ML estimates for possibly hypothetical materials (not first-principles results)

With ML-HSE06 hybrid DFT, we obtain for Cl on S's site in Bi2TeS2 [R-3m] (remark: further charges may be stable) a (1+/0) CTL above the VBM of 1.4 eV.

Calculations on Na16Hg3Te8 (01-18) [R-3m, no. 166] with ML-RPBE yield a ΔE_ads(CO) at the RPBE level of -0.1 eV.

Calculations on SrLa2O4 (001) [Cmcm, no. 63] with ML-r2SCAN meta-GGA yield a ΔE_OH* (r2SCAN) of 0.6 eV.

Calculations on Y2Ge3N4 [I4/mmm, no. 139] with ML-DFT (PBEsol) yield a predicted energy band gap of 0.0 eV.